Predictions of a model fitted to DFT for known or invented materials (not first-principles results):

| compound | space group | method | log moment slope with log volume |
|---|---|---|---|
| Zn10Mo5Pd12Ru3 | Cmmm | ML-r2SCAN meta-GGA | 5.0 |
| C15 SrIr2 | - | ML-r2SCAN meta-GGA | 2.7 |
| Co2Te3Se | Pm | ML-r2SCAN meta-GGA | 1.4 |
| Sr8La4ZnRu3 | P-4m2 | ML-r2SCAN meta-GGA | 0.3 |
| Cr4GeC2As | P-6m2 | ML-r2SCAN meta-GGA | 1.4 |
| Cr2NiRh | P4/mmm | ML-r2SCAN meta-GGA | 1.7 |
| Cr3Mn4Si | R-3m | ML-r2SCAN meta-GGA | 1.0 |
| Hf3In14Fe4Si8 | P2/m | ML-r2SCAN meta-GGA | 3.2 |
| MnRhGa | P-6m2 | ML-r2SCAN meta-GGA | 0.5 |
| GaFe3PtN4O19 | P21/c | ML-r2SCAN+U | 0.1 |
| Ti2Fe3Pt12W2 | Pm | ML-r2SCAN meta-GGA | 0.6 |
| Ga5Co4TcMo3W | P4/mmm | ML-r2SCAN meta-GGA | 4.1 |